Estimated by a model fitted to DFT

According to ML-HSE06, the Si_Hf substitutional defect as a nearest neighbour of B substituting for Hf in HfZrO4 (Pc) (an ordered alloy) (remark: shallow levels aren't counted) has a transition level above valence band (+1/0) of 1.02 eV.